Rough figures, taken from calculations and perturbed at random

Task: estimate the approximate HSE06 result for a complex of C at a N site and Zn replacing a Ga atom in wurtzite GaN (remark: the host may rearrange around C_N(+3)).
Answer: pair binding energy for a Fermi level at the valence band's top 3.78 eV

Task: estimate the approximate HSE06 result for the F_O-V_O pair in monoclinic ZrO2.
Answer: location of ε(+1/0) above the valence band edge 4.53 eV

Q: What does approximate HSE06 give for the +1 state of mobile interstitial Na in Al2O3 (θ-phase)?
A: The diffusion barrier (along [0 1 0]) is 0.71 eV.

Task: estimate the approximate HSE06 result for a complex of a vacant Hf site and the O vacancy in HfSiO4 (I41/amd) (remark: v_Hf–v_O(-4) may not be converged; v_Hf(-4) may not be converged).
Answer: energy gain upon v_Hf(-4) + v_O(0) → v_Hf–v_O(-4) 1.21 eV